Surrogate-model predictions

When hexagonal V2AlC(0001) on Co2Si-type Ni2Ge(100) is calculated with ML-estimated r2SCAN+rVV10, the work of separation (WoS) is 4.22 J/m2.
When TiSi2(010) (Fddd) on cubic CaO(100) is calculated with ML-estimated r2SCAN+rVV10 (remark: this method failed a lab check: work of separation), the work of separation (WoS) is 0.9 J/m2.